ML estimates for known or invented materials (not first-principles results)

| compound | functional | remark | result |
|---|---|---|---|
| amorphous As49Sb20Te17Se14 (at.%) | ML-HSE06 | a learned potential made the glass | predicted gap without tail states 1.44 eV |
| amorphous Si15Sb54Se31 (at.%) | ML-r²SCAN+D3 | a learned potential made the glass | predicted gap without tail states 1.17 eV |
| amorphous Si67Y17Ta16 oxynitride with 27% N | ML-r²SCAN | a learned potential made the glass | predicted gap with tail states 2.91 eV |
| amorphous Ge30As24Te32Se14 (at.%) | ML-r²SCAN+D3 | a learned potential made the glass | predicted gap without tail states 1.10 eV |
| amorphous Ge30Si18Se52 (at.%) | ML-HSE06 | a learned potential made the glass | predicted gap without tail states 2.06 eV |
| amorphous Ge11Si26S63 (at.%) | ML-r²SCAN+D3 | a learned potential made the glass | predicted gap without tail states 2.65 eV |
| amorphous Si56Sc32Al12 oxide | ML-HSE06 | a learned potential made the glass | predicted gap with tail states 5.61 eV |
| amorphous Ge23Sb30Te36Se11 (at.%) | ML-r²SCAN+D3 | a learned potential made the glass | predicted gap without tail states 1.00 eV |
| amorphous Sb23Ge13S64 | ML-HSE06 | a learned potential made the glass | predicted gap without tail states 2.70 eV |
| amorphous As27Se54S19 (at.%) | ML-r²SCAN+D3 | a learned potential made the glass | predicted gap without tail states 1.72 eV |
| amorphous Si22Te26Se52 (at.%) | ML-r²SCAN+D3 | a learned potential made the glass | predicted gap without tail states 1.58 eV |
| amorphous Ta44Si37La19 oxynitride with 6% N | ML-r²SCAN | a learned potential made the glass | predicted gap with tail states 3.48 eV |